Rough figures, taken from calculations and perturbed at random

* monoclinic Ga$_2$O$_3$, nitrogen on the oxygen site complexed with beryllium on the gallium site: approximate HSE06 hybrid DFT (remark: Be_Ga–N_O(+2) has rearranged away from the named sites; the host may rearrange around Be_Ga–N_O(+2); the host may rearrange around Be_Ga–N_O(+3)) charge-state transition level (3+/2+) referenced to the VBM 1.03 eV
* MgO, vacant oxygen site complexed with boron on the magnesium site: approximate HSE06 hybrid DFT (remark: B_Mg–v_O can rearrange into a lower defect) charge-state transition level (2+/+) referenced to the VBM 3.87 eV
* α-Al$_2$O$_3$ (No. 167), hafnium on the aluminum site complexed with calcium on the aluminum site: approximate HSE06 hybrid DFT charge-state transition level (2+/+) referenced to the VBM 0.74 eV
* anatase TiO$_2$ (No. 141), yttrium on the titanium site complexed with nitrogen on the oxygen site: approximate HSE06 hybrid DFT charge-state transition level (+/2-) referenced to the VBM 2.49 eV
* 4H-SiC, interstitial hydrogen complexed with a vacant carbon site: approximate HSE06 hybrid DFT charge-state transition level (+/0) referenced to the VBM 2.07 eV
* monoclinic ZrO$_2$ (No. 14), carbon on the oxygen site complexed with aluminum on the zirconium site: approximate HSE06 hybrid DFT charge-state transition level (3+/2+) referenced to the VBM 3.34 eV
* alpha-quartz SiO$_2$ (No. 154), interstitial lithium complexed with a vacant silicon site: approximate HSE06 hybrid DFT (remark: the host may rearrange around v_Si–Li_i(0); the host may rearrange around v_Si–Li_i(-1)) acceptor ionization energy (0/-) 2.27 eV
* CuAu-I ordered In$_{0.5}$Ga$_{0.5}$As (No. 115), vacant indium site complexed with tellurium on the arsenic site, compositionally ordered alloy: approximate HSE06 hybrid DFT acceptor ionization energy (0/-) 0.51 eV
* cubic Y$_2$O$_3$, zirconium on the yttrium site complexed with silicon on the yttrium site: approximate HSE06 hybrid DFT acceptor ionization energy (0/-) 5.3 eV
* hafnon (HfSiO$_4$), fluorine on the oxygen site complexed with aluminum on the silicon site: approximate HSE06 hybrid DFT charge-state transition level (+/0) referenced to the VBM 0.36 eV
* A-type La$_2$O$_3$, interstitial oxygen complexed with zirconium on the lanthanum site: approximate HSE06 hybrid DFT (remark: the host may rearrange around Zr_La–O_i(-3)) charge-state transition level (-/3-) referenced to the VBM 4.87 eV
* ZrSiO4 (I41/amd), La on Zr's site next to N on O's site: approximate HSE06 hybrid DFT charge-state transition level (+/0) referenced to the VBM 1.6 eV
* bixbyite Sc$_2$O$_3$, vacant oxygen site complexed with zirconium on the scandium site: approximate HSE06 hybrid DFT acceptor ionization energy (0/-) 5.36 eV
* GaN, scandium on the gallium site complexed with manganese on the gallium site: approximate HSE06 hybrid DFT charge-state transition level (+/0) referenced to the VBM 0.82 eV
* HfO$_2$ (No. 29), vacant oxygen site complexed with aluminum on the hafnium site: approximate HSE06 hybrid DFT charge-state transition level (+/0) referenced to the VBM 4.14 eV
* GaAs, carbon on the arsenic site complexed with antisite arsenic on the gallium sublattice: approximate HSE06 hybrid DFT charge-state transition level (+/0) referenced to the VBM 1.38 eV